ML estimates for known or invented materials (not simulated directly).

Task: estimate the ML-r2SCAN with HSE06 band edges result for TiSb/Si(100), with segregated As (remark: this method failed a lab check).
Answer: electron injection barrier 0.22 eV

Q: What does ML-HSE06 give for the (010) Al1 Ga1 Se3 surface in Pnma (from the bulk band edges)?
A: The VBM depth below vacuum is 6.60 eV.

Task: estimate the ML-HSE06 result for Te on Zn's site in MgZnTe2 in Cm (remark: further charges may be stable).
Answer: (0/-) charge transition level above the VBM 1.55 eV

Task: estimate the ML-r²SCAN result for the (10-12) O9 Ra3 Rh4 surface in R32 (from the bulk band edges).
Answer: VBM depth below vacuum 3.76 eV

Task: estimate the ML-r²SCAN result for neutral v_{V} in P4 V1 Y1 in Pbam (vanadium-rich environment).
Answer: ΔEf 3.54 eV

Q: What does ML-r2SCAN+rVV10 give for Sn2TeCl2 in R-3m?
A: The CBM effective mass is 0.34 mₑ.

Q: What does ML-r2SCAN+rVV10 give for P-3m1 HfS2(0001) on a P21/m HfSe3(101) substrate, fit 2 (remark: this method failed a lab check)?
A: The work of separation (WoS) is 0.22 J/m^2.

Q: What does ML-r2SCAN+rVV10 give for VCa2Te3 in bilayer form (remark: this method failed a lab check)?
A: The reversible work of separation per unit interface area is 0.304 J/m^2.

Task: estimate the ML-r2SCAN+D4 result for Ac1 As1 S3 in P21/m.
Answer: direction-averaged phonon thermal conductivity of the isotopically pure crystal at room temperature from the Boltzmann transport equation with r2SCAN 1.45 W/(m K)

Task: estimate the ML-DD-RSH-CAM result for Li on Ca's site in CaH2P2O7 in C2/c (remark: further charges may be stable).
Answer: (0/-) charge transition level above the VBM 3.45 eV

Q: What does ML-r²SCAN give for a dilute Al solute in tin in Fd-3m?
A: The enthalpy of solution from the pure element is 0.39 eV.

Task: estimate the ML-r2SCAN+U result for LiCrMo2S8 in C2/c (at 300 K).
Answer: lattice contribution to thermal conductivity in the isotopically pure limit 5.2 W/(m K)

Q: What does ML-r2SCAN+rVV10 give for Si59Te41 glass (remark: a learned potential made the glass)?
A: The Young's modulus is 37.3 GPa.

Q: What does ML-r²SCAN give for Al2 P3 Pr1 in Cmc21 (remark: 4f levels left out)?
A: The predicted energy band gap is 0.78 eV.

Task: estimate the ML-r2SCAN+rVV10 result for the (110) As1 P2 Sr6 surface in Pnnm.
Answer: surface energy per unit area 0.54 J/m^2

Q: What does ML-r²SCAN give for a dilute Y solute in Pt in Fm-3m?
A: The enthalpy of solution from the pure element is -3.85 eV.